Surrogate-model predictions

| Formula | Theory | Remark | Work of separation [J m-2] |
|---|---|---|---|
| TaN(10-10) [P-6m2] grown on HoTl(110) | ML-r²SCAN+rVV10 | - | 2.3 |
| SrPd₅(10-10) grown on Bi₂MoO₆(110) | ML-r²SCAN+rVV10 | this method failed a lab check: work of separation | 1.6 |
| As(0001) grown on ScN(100) | ML-r²SCAN+rVV10 | this method failed a lab check: work of separation | 0.7 |
| Cmce Ga(001) on Fd-3m Si(110) | ML-r²SCAN+rVV10 | this method failed a lab check: work of separation | 1.8 |
| TaMoN(001) grown on NdMg₂(100) | ML-r²SCAN+rVV10 | - | 1.9 |
| SrRuO₃(100) grown on FePt(001) | ML-r²SCAN+rVV10 | - | 2.5 |
| ScSe(100) grown on Nb₂Se(001) | ML-r²SCAN+rVV10 | - | 0.9 |
| RuB₂(110) grown on NdPt₂(100) | ML-r²SCAN+rVV10 | - | 3.3 |
| P6/mmm La10Si8O3(10-10) on P-3m1 Ta2C(0001) | ML-r²SCAN+rVV10 | - | 3 |
| Re(0001) on PtCoO2(11−20) (delafossite structure) | ML-r²SCAN+rVV10 | this method has passed no lab check, and failed one on pairs that react | 3.2 |
| Cu₃Au(110) grown on CoS₂(100) | ML-r²SCAN+rVV10 | - | 1.7 |
| Fe(110) grown on Pd₂B(101) | ML-r²SCAN+rVV10 | - | 4.2 |